Zn17Sc2 [R-3m] / ML-r2SCAN / E_form: -0.22 eV per atom
Hg0.1875Zn0.3125Cd0.5S/In0.3125Al0.5625Ga0.125As heterojunction, pseudomorphic on GaP0.8125Sb0.1875(001) / ML-HSE06 with spin–orbit coupling (remark: this method failed a lab check) / conduction band offset (second layer relative to the first layer): 0.81 eV
(001)-oriented Si4As2O11 surface [P1] / ML-RPBE / C adsorption energy (RPBE): 4.80 eV
Sn4Cu3SrO12 [Im-3] / ML-r2SCAN (remark: without LO-TO splitting) / maximum zone-center phonon frequency (no LO-TO splitting): 684 cm^-1